F-43m InSb(110) on Pnma NdGaO3(001)
functional: ML-r2SCAN+rVV10 with HSE06 band edges
remark: 4f levels left out
VBM of InSb relative to NdGaO3: 3.36 eV